# Approximate values from a learned model for possibly hypothetical materials (not simulated directly)

Calculations on the (111) surface of YTaNi2 in Pnma with ML-r2SCAN yield an E_vac − EF of 3.50 eV. Calculations on Sn3Ag4 in R-3 with ML-r2SCAN yield a predicted VBM–CBM gap of 0.00 eV. With ML-r2SCAN with HSE06 band edges, we obtain for interstitial H (H(i)) in VB2O4 in Pbcn (remark: further charges may be stable) a (0/+) CTL above the VBM of 1.65 eV. Calculations on a-TeSe (atomic ratio Te:Se = 68:32) with ML-r2SCAN+rVV10 (remark: a learned potential made the glass) yield an E_form of 0.10 eV/atom.